Surrogate-model predictions

estimated HSE06 gives the Cr interstitial directly beside the Na interstitial in zinc-blende SiC (remark: shallow levels aren't counted) a (+2/+1) level measured from the valence band maximum of 1.51 eV. ML-HSE06 predicts that As substituting for Zr in the first coordination shell of the Cr interstitial in monoclinic ZrO2 (remark: shallow levels aren't counted) has a +1/0 level, VBM-referenced of 3.08 eV. surrogate HSE06 gives the In_Hf-N_i complex in monoclinic HfO2 (remark: shallow levels aren't counted) a transition level above valence band (+3/+2) of 0.12 eV. ML-HSE06 predicts that a complex of an In atom occupying a Ce site and interstitial Cu in fluorite CeO2 (remark: shallow levels aren't counted) has a +1/0 ionization level above the VBM of 2.07 eV. ML-HSE06 predicts that Si occupying one Al site and Sn on the Al sublattice side by side in wurtzite AlN (remark: shallow levels aren't counted) has a transition level above valence band (+2/0) of 3.87 eV. ML-estimated HSE06 predicts that a complex of interstitial H and one Li atom in an interstitial position at nearest-neighbour separation in α-CaF2 (remark: shallow levels aren't counted) has a transition level for +2/0 relative to the VBM of 5.36 eV. surrogate HSE06 predicts that the La_Mo-Ti_Mo complex in 2H-MoS2 [P63/mmc] (remark: shallow levels aren't counted) has a transition level for -2/-3 relative to the VBM of 1.34 eV. ML-predicted HSE06 gives an interstitial F atom with the H_i defect as its nearest neighbour in zinc-blende GaP [F-43m] (remark: shallow levels aren't counted) a ε(0/-2) referenced to the valence band edge of 1.99 eV. ML-estimated HSE06 predicts that the Ca_Al-Li_Al pair in rhombohedral LaAlO3 (remark: shallow levels aren't counted) has a E(+1/0) − E_VBM of 0.53 eV. estimated HSE06 gives interstitial Co next to interstitial Fe in silicon (remark: shallow levels aren't counted) a +2/+1 thermodynamic level (from VBM) of 0.27 eV. surrogate HSE06 gives a nearest-neighbor pair of a Li atom at an interstitial site and substitutional Zr on the Be sublattice in wurtzite BeO (remark: shallow levels aren't counted) a +2/+1 thermodynamic level (from VBM) of 5.26 eV. ML-estimated HSE06 gives the P_O substitutional defect and Fe substituting for Si side by side in alpha-quartz SiO2 (remark: shallow levels aren't counted) a transition level above valence band (+1/0) of 2.69 eV. surrogate HSE06 gives Na on In's site next to S on P's site in zinc-blende InP [F-43m] (remark: shallow levels aren't counted) a location of ε(0/-1) above the valence band edge of 0.12 eV. ML-HSE06 predicts that Cd at a site normally held by Ga next to C at a site normally held by O in β-Ga2O3 (remark: shallow levels aren't counted) has a thermodynamic +1/0 level above the valence band of 2.88 eV. ML-predicted HSE06 gives one Zr atom in place of a host Si atom and a single Ba atom replacing Si side by side in β-Si3N4 (remark: shallow levels aren't counted) a transition level above valence band (0/-1) of 1.97 eV. surrogate HSE06 predicts that a single Ti atom replacing Hf in the first coordination shell of substitutional Br on the O site in Hf0.5Zr0.5O2 in hafnia's polar orthorhombic form, with Hf and Zr in alternate (001) planes (remark: shallow levels aren't counted) has a -1/-3 thermodynamic level (from VBM) of 5.33 eV. ML-predicted HSE06 gives B on Al's site next to F on O's site in α-Al2O3 (remark: shallow levels aren't counted) a transition level above valence band (+2/+1) of 0.41 eV. ML-predicted HSE06 predicts that the Mo_W-Ti_W complex in 2H-WS2 [P63/mmc] (remark: shallow levels aren't counted) has a transition level above valence band (-1/-2) of 0.7 eV. ML-predicted HSE06 gives a complex of Bi substituting for C and Sn replacing a C atom in diamond (remark: shallow levels aren't counted) a (0/-1) level measured from the valence band maximum of 3.31 eV. estimated HSE06 predicts that the V_In-V_In complex in bixbyite In2O3 (remark: shallow levels aren't counted) has a transition level above valence band (0/-1) of 1.97 eV. ML-predicted HSE06 gives the C_O-Cl_O pair in orthorhombic Si2N2O (remark: shallow levels aren't counted) a ε(+2/+1) referenced to the valence band edge of 0.29 eV. ML-estimated HSE06 gives B substituting for In as a nearest neighbour of the Cr interstitial in crystalline InGaZnO4, with Ga and Zn ordered in rows (remark: shallow levels aren't counted) a +3/+2 thermodynamic level (from VBM) of 1.41 eV. ML-estimated HSE06 gives a complex of Sn in place of one Ga atom and Ta substituting for Ga in wurtzite GaN (remark: shallow levels aren't counted) a ε(+2/+1) − E_V of 2.46 eV. ML-estimated HSE06 gives a complex of substitutional potassium on the strontium sublattice and a phosphorus atom occupying a strontium site in tetragonal SrTiO3 [I4/mcm] (remark: shallow levels aren't counted) a thermodynamic charge transition level (0/-2) from the valence band of 3.15 eV.